Estimated by a model fitted to DFT

ML-predicted r2SCAN+rVV10 gives TaSi₂ (10-10) (P6₄22) covered by Pa (101) (I4/mmm) an interface separation energy of 4.19 J/m².
ML-predicted r2SCAN+rVV10 gives Pd₄Se (110) (P-42₁c) covered by Cu₃Au (100) (Pm-3m) an interface separation energy of 3.54 J/m².
ML-predicted r2SCAN+rVV10 predicts that Co₂Si (001) (Pnma) covered by CoSi₂ (111) (Fm-3m) has an interface separation energy of 3.47 J/m².
ML-predicted r2SCAN+rVV10 gives Bi₂SiO₅ (100) (Cmc2₁) covered by AuZn (111) (Pm-3m) (remark: this method failed a lab check: work of separation) an interface separation energy of 1.31 J/m².
ML-predicted r2SCAN+rVV10 predicts that Ta₃I₇ (001) (Cmce) covered by CdCN₂ (01-12) (R-3m) has an interface separation energy of 0.23 J/m².
ML-predicted r2SCAN+rVV10 gives K₂PdCl₄ (201) (P4/mmm) covered by TaC (100) (Fm-3m) (remark: this method failed a lab check: work of separation) an interface separation energy of 0.52 J/m².
ML-predicted r2SCAN+rVV10 gives Sr₄As₂O (001) (I4/mmm) covered by FePd (001) (P4/mmm) (remark: this method failed a lab check: work of separation) an interface separation energy of 1.72 J/m².
ML-predicted r2SCAN+rVV10 gives La₂O₂Se (0001) (P-3m1) covered by FeCo (110) (Pm-3m) (remark: this method failed a lab check: work of separation) an interface separation energy of 1.27 J/m².
ML-predicted r2SCAN+rVV10 predicts that LaRh (010) (Cmcm) covered by Ir (110) (Fm-3m) has an interface separation energy of 4.06 J/m².
ML-predicted r2SCAN+rVV10 gives GaN (10-10) (P6₃mc) covered by IrGe₄ (10-10) (P3₁21) (remark: this method failed a lab check: work of separation) an interface separation energy of 1.76 J/m².
ML-predicted r2SCAN+rVV10 gives LiPb (10-11) (R-3m) covered by Co₂FeSi (110) (Fm-3m) an interface separation energy of 1.87 J/m².
ML-predicted r2SCAN+rVV10 gives ZrB₂ (10-11) (P6/mmm) covered by LaMg₃ (110) (Fm-3m) an interface separation energy of 2.47 J/m².
ML-predicted r2SCAN+rVV10 gives HoS (100) (Fm-3m) covered by CuAu₃ (110) (Pm-3m) an interface separation energy of 2.06 J/m².
ML-predicted r2SCAN+rVV10 predicts that CdS (110) (F-43m) covered by V₈N (110) (P4₂/mnm) (remark: this method failed a lab check: work of separation) has an interface separation energy of 2.61 J/m².
ML-predicted r2SCAN+rVV10 predicts that Pb (001) in contact with YAlO₃ (100) (orthorhombic perovskite type) (remark: this method failed a lab check: a work of adhesion's change between two substrates) has a work of interfacial separation per unit area of 0.56 J/m².
ML-predicted r2SCAN+rVV10 predicts that GeSe (100) (Pnma) covered by NaYS₂ (10-11) (R-3m) has an interface separation energy of 0.36 J/m².
ML-predicted r2SCAN+rVV10 gives NbP (001) (I4₁md) covered by TiSe (10-10) (P6₃/mmc) an interface separation energy of 3.19 J/m².
ML-predicted r2SCAN+rVV10 predicts that TiSb₂ (110) (I4/mcm) covered by Mo₃Si (100) (Pm-3n) has an interface separation energy of 2.97 J/m².
ML-predicted r2SCAN+rVV10 predicts that SrS (100) (Fm-3m) covered by Ge (100) (Fd-3m) has an interface separation energy of 0.62 J/m².
ML-predicted r2SCAN+rVV10 gives BaAgP (10-12) (P6₃/mmc) covered by Sn (110) (I4₁/amd) (remark: this method failed a lab check: work of separation) an interface separation energy of 1.19 J/m².
ML-predicted r2SCAN+rVV10 gives MoB₂ (10-14) (R-3m) covered by Mg (10-10) (P6₃/mmc) an interface separation energy of 2.45 J/m².
ML-predicted r2SCAN+rVV10 predicts that GaN (110) (F-43m) covered by YIr₂ (100) (Fd-3m) (remark: this method failed a lab check: work of separation) has an interface separation energy of 2.44 J/m².
ML-predicted r2SCAN+rVV10 gives NaYS₂ (10-14) (R-3m) covered by ScPt₃ (100) (Pm-3m) (remark: this method failed a lab check: work of separation) an interface separation energy of 1.62 J/m².
ML-predicted r2SCAN+rVV10 gives LaCuO₂ (01-12) (R-3m) covered by ZnSe₂ (100) (Pa-3) an interface separation energy of 0.49 J/m².
ML-predicted r2SCAN+rVV10 gives Ag₂ZnSnS₄ (110) (I-42m) covered by CuAl₂ (101) (I4/mcm) (remark: this method failed a lab check: work of separation) an interface separation energy of 1.4 J/m².
ML-predicted r2SCAN+rVV10 predicts that Pd₂Si (10-10) (P-62m) covered by CoPt (100) (P4/mmm) has an interface separation energy of 3.76 J/m².
ML-predicted r2SCAN+rVV10 predicts that Sr₃Sn₂O₇ (100) (Cmcm) covered by Co₂MnSi (110) (Fm-3m) (remark: this method failed a lab check: work of separation) has an interface separation energy of 0.82 J/m².
ML-predicted r2SCAN+rVV10 gives LaGa₂ (10-12) (P6/mmm) covered by IrGe₄ (10-11) (P3₁21) an interface separation energy of 2.13 J/m².
ML-predicted r2SCAN+rVV10 predicts that I4/mmm VNi3(112) on Fm-3m RbI(110) (remark: this method failed a lab check: work of separation) has an interface separation energy of 0.64 J/m².
ML-predicted r2SCAN+rVV10 gives P-3m1 La2O2S(0001) on Fm-3m MgO(100) an interface separation energy of 0.64 J/m².
ML-predicted r2SCAN+rVV10 predicts that MnPt (110) (P4/mmm) covered by Hf (10-10) (P6₃/mmc) has an interface separation energy of 4.33 J/m².
ML-predicted r2SCAN+rVV10 gives LaCuO₃ (01-12) (R-3c) covered by Ni₃Si (100) (Pm-3m) an interface separation energy of 3.92 J/m².